# Learned estimates of DFT results for real and hypothetical materials

formula & symmetry & theory & highest polar longitudinal frequency [cm-1] \\
\hline
SrCa2O3 & Immm & ML-r²SCAN+rVV10 and r²SCAN & 546 \\
PrTa5O12 & R-3m & ML-DFT (r2SCAN) & 834 \\
CdSi2O4 & I41/amd & ML-r²SCAN+U and HSE06 & 1136 \\
Na3Sr3GaP4 & P63mc & ML-DFT (r2SCAN) & 323 \\
CoSbSe & Pbca & ML-DFT (r2SCAN) & 285 \\
Ho2Co(SO4)2(SeO3)2 & P-1 & ML-r²SCAN+U and HSE06 & 1242 \\
Sr2Mg2GeSi & P4mm & ML-DFT (r2SCAN) & 295 \\
AcCl3 & P63/m & ML-r²SCAN+rVV10 and r²SCAN & 244 \\
Na7LaC5N10 & P-1 & ML-DFT (r2SCAN) & 2175 \\
InSBr & Pmmn & ML-r²SCAN+rVV10 and r²SCAN & 336 \\
BaLa2S4 & Pnma & ML-r²SCAN+rVV10 and r²SCAN & 321 \\
CuY2Se4O16 & P6322 & ML-r²SCAN and HSE06 & 1003 \\
LaGaSnO5 & C2/c & ML-DFT (r2SCAN) & 748 \\
ScCO3 & R-3c & ML-r²SCAN+U and HSE06 & 1532 \\
CuGaF6 & R-3 & ML-r²SCAN+U and PBEsol+U & 629 \\
HfPbO4 & Cmmm & ML-DFT (r2SCAN) & 701 \\
Zn(NH3)CO3 & Pna21 & ML-r²SCAN and r²SCAN+rVV10 & 3621 \\
NdYAl2Se4 & P2/m & ML-r²SCAN and r²SCAN+rVV10 & 284 \\
ordered P2Se1.5S1.5 & P21/m & ML-r²SCAN and r²SCAN+rVV10 & 534 \\
HgNi(CO3)2 & R-3 & ML-r²SCAN+U and HSE06 & 1552 \\
Li2Y4B2C5 & R3c & ML-DFT (r2SCAN) & 1335 \\
Ba3AlP3 & Cmce & ML-r²SCAN and r²SCAN+rVV10 & 407 \\
ZrPS4Cl & P-1 & ML-r²SCAN+rVV10 and r²SCAN & 666 \\
Fe3MoWO9 & P21 & ML-r²SCAN+U and HSE06 & 832 \\